Neither calculated nor measured, every value below is a machine-learned model's estimate of what the named method would find. Some random noise has been added.

[ML-estimated HSE06] The neutral-pair binding energy (positive when the pair is more stable than its separate neutral parts) for the nearest-neighbour configuration of B on the Ge sublattice and the Mn interstitial in germanium is 1.8 eV.
For a vacant site bordered by one Se and one S in substitutional positions in germanium (remark: all defects neutral), the total binding energy expected from ML-estimated HSE06 is 4.69 eV.
Evaluating the interstitial binding energy (relative to the existing neutral cluster and a distant neutral interstitial, positive if bound) for germanium containing a single Pd interstitial attached to the Si4V cluster with ML-estimated HSE06 gives 4.3 eV.
Using ML-estimated HSE06, we find that the complex binding energy (sum of the two neutral formation energies minus that of the neutral pair) for the nearest-neighbour pair of Re on a host lattice site and substitutional N on the Si site in silicon is 2.1 eV.
